These calculated values have been blurred a little, so none is exact

Task: estimate the approximate HSE result for the titanium–indium complex (Ti_Ga–In_Ga) in beta-gallia (space group C2/m, no. 12).
Answer: Eb (energy cost of separating the pair) for In_Ga^{0} + Ti_Ga^{1+} ⇌ (In_Ga–Ti_Ga)^{1+} 0.29 eV

Task: estimate the approximate HSE result for the magnesium–calcium complex (Mg_Ga–Ca_Ga) in wurtzite gallium(III) nitride (space group P63mc, no. 186).
Answer: Eb (energy cost of separating the pair) for Ca_Ga^{0} + Mg_Ga^{1-} ⇌ (Ca_Ga–Mg_Ga)^{1-} 0.5 eV

Q: What does approximate HSE give for the hydrogen–hydrogen complex (H_i–H_i) in beta-silicon nitride?
A: The Eb (energy cost of separating the pair) for H_i^{1-} + H_i^{1-} ⇌ (H_i–H_i)^{2-} is -0.34 eV.

Task: estimate the approximate HSE result for the hafnium–carbon complex (Hf_Al–C_O) in alpha-aluminium oxide (space group R-3c, no. 167).
Answer: Eb (energy cost of separating the pair) for C_O^{2-} + Hf_Al^{1+} ⇌ (C_O–Hf_Al)^{1-} 2.03 eV

Q: What does approximate HSE give for the hydrogen–vacancy complex (H_i–V_Al) in wurtzite aluminum nitride (space group P63mc, no. 186) (remark: v_Al can rearrange into a lower defect)?
A: The Eb (energy cost of separating the pair) for neutral defects is 5.65 eV.

Task: estimate the approximate HSE result for F on C's site next to Si on C's site in 4H-SiC (space group P63mc).
Answer: Eb (energy cost of separating the pair) for neutral defects 1.83 eV

Task: estimate the approximate HSE result for the hydrogen–fluorine complex (H_i–F_O) in zircon-type hafnium orthosilicate.
Answer: Eb (energy cost of separating the pair) for Fermi energy at mid-gap -0.56 eV

Task: estimate the approximate HSE result for the silicon–aluminum complex (Si_Y–Al_Y) in cubic yttrium(III) oxide (remark: the host may rearrange around Al_Y–Si_Y(+3)).
Answer: Eb (energy cost of separating the pair) for Fermi level at the host's own trapped hole's level 0.7 eV

Q: What does approximate HSE give for La on Hf's site next to Ta on Hf's site in HfZrO4 (space group Pc) (an ordered alloy)?
A: The Eb (energy cost of separating the pair) for La_Hf^{0} + Ta_Hf^{1+} ⇌ (La_Hf–Ta_Hf)^{1+} is 0.32 eV.

Q: What does approximate HSE give for the carbon–bismuth complex (C_Ge–Bi_Ge) in diamond-cubic germanium (space group Fd-3m, no. 227)?
A: The Eb (energy cost of separating the pair) for Bi_Ge^{1+} + C_Ge^{0} + 2 e⁻ ⇌ (Bi_Ge–C_Ge)^{1-} is 0.83 eV.

Task: estimate the approximate HSE result for Zn on Si's site next to interstitial Cr in diamond cubic Si (space group Fd-3m).
Answer: Eb (energy cost of separating the pair) for neutral defects 2.47 eV

Task: estimate the approximate HSE result for the vacancy–cadmium complex (V_In–Cd_In) in ZB indium(III) phosphide (remark: Cd_In–v_In(0) can rearrange into a lower defect; the host may rearrange around Cd_In–v_In(0); Cd_In–v_In can rearrange into a lower defect; v_In(0) can rearrange into a lower defect; the host may rearrange around v_In(0); v_In can rearrange into a lower defect).
Answer: Eb (energy cost of separating the pair) for neutral defects 2 eV